Estimates for ideal, clean interfaces

Formula; Method; Remark; Work of separation W_sep [J/m^2]
cubic HoTl (100)/hexagonal Ti (10-10); ML-r2SCAN+rVV10; -; 3.16
P63/mmc Tm(10-10) on P4/nmm LaOF(101); ML-r2SCAN+rVV10; this method failed a lab check: work of separation; 1.61
Fe (110) bonded to Ti5Si3 (10−10); ML-r2SCAN+rVV10; this method has passed no lab check, and failed one on pairs that react; 4.52
antiperovskite Ti3AlN (100)/tetragonal MgF2 (100); ML-r2SCAN+rVV10; this method failed a lab check: work of separation; 0.5